1. AlZnInFe₃ (P3̄m1), (101̄2) slab: ML-r2SCAN energy of adsorption of HCOO (r²SCAN meta-GGA) -2.32 eV
2. Ba₃P₄(010) [Fdd2] on a ZnF₂(110) [P4₂/mnm] substrate: ML-r²SCAN+rVV10 with HSE06 band edges hole barrier from Ba₃P₄ into ZnF₂ 5.24 eV
3. amorphous Ca37Si33Al30 oxide: ML-r2SCAN (remark: a learned potential made the glass) static dielectric constant 8.5
4. AgSc(SeO₃)₂ (Pnma): ML-HSE06 predicted band gap 4.89 eV
5. PtTe₂(0001) [P3̄m1]/LaSeF(101̄2) [P6₃/mmc]: ML-r²SCAN+rVV10 with HSE06 band edges (remark: this method failed a lab check) electron barrier height 1.30 eV
6. CrTc₂O₈ (C2/m): ML-r²SCAN+rVV10 G 22.3 GPa
7. melt-quenched amorphous SiMgON (31.9 at.% Si, 4.4 at.% Mg, 54.8 at.% O and 8.9 at.% N): ML-r²SCAN with HSE06's shift (remark: a learned potential made the glass; this method failed a lab check) predicted optical band gap (Tauc) 6.08 eV
8. LaIn on amorphous HfO2: ML-r2SCAN (remark: a learned potential made the glass; this method failed a lab check) EWF 3.30 eV
9. junction between β-(InₓGa₁₋ₓ)₂O₃ (x = 0.125) and β-AlInₓGa₁₋ₓO₃ (x = 0.5) grown on β-Al₁.₂₅In₀.₂₅Ga₀.₅O₃(010): an ML model of a dielectric-dependent hybrid + SOC (remark: this method failed a lab check) hole barrier from β-In₀.₂₅Ga₁.₇₅O₃ into β-AlIn₀.₅Ga₀.₅O₃ 0.01 eV
10. MgMnAl₂Te₄ (I4̄): ML-r2SCAN B_0 39.4 GPa
11. Al₅Mg₄ (Pnma), (101) slab: ML-PBEsol specific surface energy 0.83 J/m2
12. amorphous Al63Lu26Ba11 oxynitride with 47% N: ML-r²SCAN+rVV10 (remark: a learned potential made the glass) ρ 5.31 g cm⁻³
13. Ca₂Al₂O₅ (dicalcium aluminate) (Immm): ML-r2SCAN hole mass 1.15 m_e
14. Pb₂Mn₆Zr₇WO₂₄ (P1̄): ML-HSE06 predicted band gap 2.13 eV
15. BaZrO₃(100) [Pm3̄m]/KAuO₂(011) [Pmmm]: ML-r²SCAN+rVV10 (remark: this method failed a lab check) work of interfacial separation 0.89 J/m2
16. Pb₃B₂Te₆ homobilayer: ML-r²SCAN+rVV10 (remark: this method failed a lab check) interlayer separation energy 0.318 J/m2